{"compound": "TaPt3 on 3C-SiC(110)", "method": "ML-r2SCAN meta-GGA", "interface energy [J/m²]": 1.73}
{"compound": "K4NiO4", "space_group": "P4_2/nmc, tetragonal", "method": "ML-r2SCAN meta-GGA", "clamped-ion dielectric permittivity ε(∞)": 3.45}
{"compound": "Rb2Pd(CN)4(001) slab", "space_group": "Imma, orthorhombic", "system": "from the bulk band edges", "method": "ML-r2SCAN meta-GGA", "E_vac − E_VBM [eV]": 5.98}
{"compound": "Be4SeO7", "space_group": "F-43m", "system": "(100) surface", "method": "ML-RPBE", "OOH adsorption energy (RPBE) [eV]": 4.29}
{"compound": "KHfSe2F", "space_group": "P2_1/m, monoclinic", "method": "ML-r2SCAN+rVV10", "average electron effective mass [m0]": 0.64}
{"compound": "ZnBeGe2N4", "space_group": "I-4, tetragonal", "system": "Dy dopant on a Zn site", "method": "ML-r2SCAN with HSE06 band edges", "remark": "further charges may be stable; 4f levels left out", "E(1+/0) - E_VBM [eV]": 3.75}
{"compound": "NiTe2–ML Bi2Se3 interface", "method": "ML-r2SCAN+rVV10", "rigid work of separation [J/m²]": 0.29}
{"compound": "Ba16Y5Bi5Te2", "space_group": "I-4", "system": "(110) surface", "method": "ML-r2SCAN+rVV10", "work function φ [eV]": 2.42}
{"compound": "melt-quenched amorphous GaSbSe (atomic ratio Ga:Sb:Se = 5:13:82)", "method": "ML-r2SCAN+D3", "remark": "a learned potential made the glass", "form. energy [eV atom⁻¹]": -0.05}
{"compound": "Ta(110) on a Ta-terminated ε-TaN-type TaN(0001) substrate", "method": "ML-r2SCAN+rVV10", "remark": "this method failed a lab check", "W_sep [J/m²]": 6.01}
{"compound": "Ge/In0.625Ga0.375As0.25P0.75 interface, strained to In0.25Al0.75As (001)", "method": "ML-HSE06+SOC", "remark": "this method failed a lab check", "valence band offset E_v(Ge) − E_v(In0.625Ga0.375As0.25P0.75) [eV]": 0.87}
{"compound": "PtBrO3F3", "space_group": "P2_12_12_1, orthorhombic", "method": "ML-HSE06 hybrid DFT", "clamped-ion dielectric permittivity ε(∞)": 3.20}
{"compound": "Y4Al2S9", "space_group": "P2_1/c, monoclinic", "method": "ML-r2SCAN meta-GGA", "bulk elastic modulus [GPa]": 66}
{"compound": "SrGeP2", "space_group": "C2/c, monoclinic", "method": "ML-r2SCAN+rVV10", "average electron effective mass [m0]": 0.48}
{"compound": "BiCu4O4", "space_group": "P4/mmm, tetragonal", "method": "ML-r2SCAN+rVV10", "formation energy [eV atom⁻¹]": -0.70}
{"compound": "LiGe3N4", "space_group": "Aea2, orthorhombic", "system": "Li vacancy", "method": "ML-r2SCAN+rVV10 with HSE06 band edges", "remark": "further charges may be stable", "E(0/1-) - E_VBM [eV]": 1.00}